Predictions of a model fitted to DFT for real and hypothetical materials (not simulated directly)

When the BaF₂(110)/TiN(001) interface is calculated with ML-r2SCAN+rVV10 with HSE06 band edges, the n-type SBH is 1.92 eV.
When the KTaO₃/CaTiO₃ heterojunction, coherently strained to (001)-oriented LSAT is calculated with an ML model of a dielectric-dependent hybrid with spin–orbit coupling (remark: this method failed a lab check), the ΔEv (KTaO₃ relative to CaTiO₃) is -0.26 eV.
We ran ML-r2SCAN+rVV10 with HSE06 band edges on a selenium-for-bromine substitution in trigonal Cs₃Gd₂Br₉ (cesium gadolinium bromide) in P-3m1 (at the chemical potential limit most favorable to the defect) (remark: further charges may be stable) and found that its ΔHf (EF = E_VBM + Eg/2) is 1.05 eV.
When K₂SO₄(010) [Pnma] grown on MgO(100) [Fm-3m] is calculated with ML-r2SCAN+rVV10 with HSE06 band edges, the ΔEv (K₂SO₄ relative to MgO) is -1.96 eV.
We ran ML-HSE06 with spin–orbit coupling on the AlAs/AlAs₀.₈₁₂₅P₀.₁₈₇₅ heterojunction, coherently strained to (001)-oriented InAs (remark: this method failed a lab check) and found that its ΔEc (AlAs₀.₈₁₂₅P₀.₁₈₇₅ relative to AlAs) is -0.09 eV.
When a neutral vacant scandium site in triclinic Sc₄CSe₂ in P-1 (scandium-rich environment) is calculated with ML-DFT-r2SCAN, the defect formation enthalpy ΔHf is 2.02 eV.
We ran ML-DFT-r2SCAN on hexagonal intermetallic Sr₃NiSn₃Zn₂ in P-62m and found that its bulk elastic modulus is 48.5 GPa.
When monoclinic Ca₆Ni₉Ag₄Os₁₅Pt₂ in C2/m is calculated with ML-DFT-r2SCAN, the unscreened plasma frequency is 2.52 eV.